Values estimated by a neural network for possibly hypothetical materials (not calculations).

Compound & Symmetry & Method & Mean electron effective mass [m_e] \\
\hline
LaMnN$_2$ & P1 & ML-r2SCAN & 1.73 \\
Pm$_6$Gd$_2$SeS$_3$O$_{24}$ & P1 & ML-r2SCAN & 15.8 \\
C6F9N3O5Se & Cc & ML-r2SCAN+rVV10 & 12.8 \\
Os$_2$Al$_3$ & Pbcn & ML-r2SCAN & 0.91 \\
Ti$_3$Mn$_3$NiB$_6$O$_{20}$ & P1 & ML-r2SCAN+U & 6.7 \\
Zr$_3$SeCl$_7$ & P3m1 & ML-r2SCAN+rVV10 & 5.9 \\
Zn$_{26}$In$_2$Hg$_7$Te$_{36}$ & P-1 & ML-r2SCAN+rVV10 & 0.127 \\
C14H16N2OPd & P-1 & ML-r2SCAN & 7.3 \\
BiGaSe$_3$ & C2/c & ML-r2SCAN+rVV10 & 0.36 \\
AgBCdF$_6$ & P-6 & ML-r2SCAN & 0.59 \\
KVOF4 & P21/c & ML-r2SCAN & 30 \\
Al(HPO$_4$)(H$_2$PO$_4$)·H$_2$O & P2$_1$/c & ML-r2SCAN+rVV10 & 0.52 \\
Rb$_2$LiReF$_6$ & I4/mmm & ML-r2SCAN & 16.1 \\
DyLuP10 & C2/c & ML-r2SCAN+rVV10, without spin-orbit coupling, over all directions & 0.51 \\
Rb$_2$ZnAgBiF$_8$ & C2/c & ML-r2SCAN & 1.39 \\
MgGa$_3$S$_3$O$_9$F$_5$ & P2$_1$/c & ML-r2SCAN & 1.75 \\